Machine-learning estimates for known or invented materials (not first-principles results)

Calculations on Ca2In2SeS4 (P-3m1) with ML-HSE06 yield a high-frequency dielectric constant of 5.15.
With ML-r2SCAN, we obtain for Br-doped Ti at 550 K a Gibbs free energy of grain boundary segregation of -0.55 eV.
Calculations on monolayer GaTe on Co(10-10) with ML-r2SCAN+rVV10 with HSE06 band edges (remark: this method failed a lab check) yield an n-type Schottky barrier of 0.61 eV.
Calculations on aluminum nitride (0001) with a pentatitanium trisilicide overlayer with ML-r2SCAN yield an interface energy E_int of 2.31 J/m².
With ML-r2SCAN with HSE06 band edges, we obtain for a Na vacancy in Na₂S₂O₇ (C2/c, #15) (remark: further charges may be stable) a (1+/0) charge transition level above the VBM of 0.52 eV.
Calculations on Sr₃Nb₄Ga₈Bi₆O₃₄ (R32, #155) with ML-r2SCAN (remark: without LO-TO splitting) yield a highest-frequency Γ mode without LO–TO splitting of 869 cm⁻¹.
Calculations on Mg₃BN₃ (P4/mmm, #123) with ML-r2SCAN yield an orientation-averaged linear expansion coefficient α(300 K) of 11.5 10⁻⁶/K.
Calculations on O-doped Cu at 750 K with ML-r2SCAN yield a Gibbs free energy of grain boundary segregation of -0.81 eV.
Calculations on Ra₃Lu₂O₅Te (P4/mmm, #123) with ML-r2SCAN yield a static εr of 22.0.
Calculations on gallium arsenide (110) with a dititanium nitride overlayer with ML-r2SCAN yield an interface energy E_int of 1.04 J/m².
Calculations on BeAlAsSe (R3m, #160) with ML-r2SCAN+rVV10 yield a shear modulus of 47.3 GPa.
Calculations on the (110) surface of GdOF3 (Fm-3m) with ML-r2SCAN+rVV10 yield a specific surface energy of 0.46 J/m².
With an ML model of a learned potential, we obtain for amorphous As29Ge4Te67 a mass density (ρ) of 5.47 g cm⁻³.
Calculations on ZnP2O6 (C2/c) with ML-r2SCAN+rVV10 yield a shear modulus of 50 GPa.
With ML-r2SCAN+rVV10, we obtain for AlCSBr₃ (P2₁/c, #14) a CBM effective mass of 5.8 m₀.
Calculations on Ga₂AsP (110) with a ZrCr₂ overlayer with ML-r2SCAN yield an interface energy E_int of -0.14 J/m².